{"compound": "Bi2Te3", "space_group": "R-3m", "system": "C on Bi's site", "method": "ML-r2SCAN+rVV10 with HSE06 band edges", "remark": "further charges may be stable", "transition level above valence band (+1/0) [eV]": 0.15}
{"compound": "film of CaO(100) (Fm3̄m) on SrCu₂O₂(100) (I4₁/amd)", "method": "ML-r2SCAN+rVV10 with HSE06 band edges", "valence offset (film less substrate) [eV]": -1.17}
{"compound": "film of Ag₂ZnSnS₄(001) (I4̄2m) on CaI₂(0001) (P3̄m1)", "method": "ML-r2SCAN+rVV10 with HSE06 band edges", "valence offset (film less substrate) [eV]": 1.78}
{"compound": "MgMoS₄(100) surface", "space_group": "C2, #5", "method": "ML-r2SCAN+rVV10", "ionization potential [eV]": 6.27}
{"compound": "SrMg(110) (Pm3̄m) covered by Hf₂Ge(211) (I4/mcm)", "method": "ML-r2SCAN+rVV10", "remark": "this method failed a lab check", "work of separation [J/m²]": 1.89}
{"compound": "β-Al0.5Ga1.5O3/β-AlIn0.5Ga0.5O3 on β-Al0.75Ga1.25O3(−201)", "method": "an ML model of a dielectric-dependent hybrid+SOC", "remark": "this method failed a lab check", "electron barrier from the first layer into the second [eV]": -0.14}
{"compound": "junction between InₓGa₁₋ₓAs (x = 0.375) and InP₁₋ₓSbₓ (x = 0.5), strained to AlAs₀.₈₇₅Sb₀.₁₂₅ (001)", "method": "ML-HSE06+SOC", "remark": "this method failed a lab check", "hole barrier from the first layer into the second [eV]": -0.59}
{"compound": "Se₀.₅₁Te₀.₂₉Si₀.₂ glass", "method": "an ML model of a learned potential", "density [g/cm³]": 4.02}
{"compound": "zinc silicate(001) surface", "space_group": "Fddd, #70", "method": "ML-r2SCAN", "ionization potential [eV]": 7.36}
{"compound": "Au(111) (Fm3̄m)/Ba₂PCl(101̄4) (R3̄m) stack", "method": "ML-r2SCAN+rVV10 with HSE06 band edges", "remark": "this method failed a lab check", "electron barrier [eV]": 0.82}
{"compound": "K₂Hf₃Ru₉As₃P₄", "space_group": "P2₁/m, #11", "method": "ML-r2SCAN+rVV10", "bulk modulus [GPa]": 104}
{"compound": "Sr₂LaMn₄AmO₁₂", "space_group": "Pm, #6", "method": "ML-r2SCAN+U", "plasma frequency [eV]": 2.27}